Estimates, from a fitted model

Each compound, then its ML-estimated thermal conductivity κ [W/(m K)]
SmHo3S6 (P21/m): 1.5
Zn3Sn2Te6: 1.5